| formula | method | remark | energy per unit area required to separate the layers [J/m²] |
|---|---|---|---|
| bilayer Ni(OH)2 | ML-r²SCAN+rVV10 | this method failed a lab check | 0.643 |
| bilayer InGeTe | ML-r²SCAN+rVV10 | this method failed a lab check | 0.253 |
| bilayer MgAsS4 | ML-r²SCAN+rVV10 | this method failed a lab check | 0.229 |
| bilayer AgSe | ML-r²SCAN+rVV10 | this method failed a lab check | 0.383 |
| bilayer MgSeO3(H2O) | ML-r²SCAN+rVV10 | this method failed a lab check | 0.292 |
| bilayer RhBrS | ML-r²SCAN+rVV10 | this method failed a lab check | 0.284 |
| bilayer LuOBr | ML-r²SCAN+rVV10 | this method failed a lab check | 0.272 |
| bilayer SnNa2Se2S2 | ML-r²SCAN+rVV10 | this method failed a lab check | 0.289 |
| bilayer TaCoTe4 | ML-r²SCAN+rVV10 | this method failed a lab check | 0.357 |
| bilayer Cr2Te5 | ML-r²SCAN+rVV10 | this method failed a lab check | 0.463 |
| bilayer NiTeBr | ML-r²SCAN+rVV10 | this method failed a lab check | 0.318 |
| bilayer InGaS3 | ML-r²SCAN+rVV10 | this method failed a lab check | 0.259 |
| bilayer TaSe2 | ML-r²SCAN+rVV10 | this method failed a lab check | 0.359 |
| bilayer CrAsS4 | ML-r²SCAN+rVV10 | this method failed a lab check | 0.263 |
| bilayer PbLu2S4 | ML-r²SCAN+rVV10 | this method failed a lab check | 0.372 |
| bilayer Ti2PSe2 | ML-r²SCAN+rVV10 | this method failed a lab check | 0.374 |
| bilayer TlSiTe3 | ML-r²SCAN+rVV10 | this method failed a lab check | 0.307 |
| bilayer TiBr | ML-r²SCAN+rVV10 | this method failed a lab check | 0.251 |
| bilayer PtTeSe | ML-r²SCAN+rVV10 | this method failed a lab check | 0.387 |
| bilayer Zr5P2Te4 | ML-r²SCAN+rVV10 | this method failed a lab check | 0.381 |
| bilayer CrSe2 | ML-r²SCAN+rVV10 | this method failed a lab check | 0.441 |
| bilayer Ta2Te | ML-r²SCAN+rVV10 | this method failed a lab check | 0.524 |
| bilayer TaNiTe2 | ML-r²SCAN+rVV10 | this method failed a lab check | 0.372 |
| bilayer TaTe4I | ML-r²SCAN+rVV10 | this method failed a lab check | 0.289 |
| bilayer PbBi2S4 | ML-r²SCAN+rVV10 | this method failed a lab check | 0.280 |
| bilayer NbTeS | ML-r²SCAN+rVV10 | this method failed a lab check | 0.378 |
| bilayer CrPSe4 | ML-r²SCAN+rVV10 | this method failed a lab check | 0.266 |
| bilayer TaTe4Br | ML-r²SCAN+rVV10 | this method failed a lab check | 0.300 |
| bilayer ScI3 | ML-r²SCAN+rVV10 | this method failed a lab check | 0.188 |
| bilayer CrCuP2S6 | ML-r²SCAN+rVV10 | this method failed a lab check | 0.268 |